These calculated values have been blurred a little, so none is exact

formula & case & functional & migration barrier (within the (-1 0 2) plane) [eV] \\
\hline
HfO2 & interstitially diffusing Ca carrying total charge +2, monoclinic & approximate r2SCAN & 2.33 \\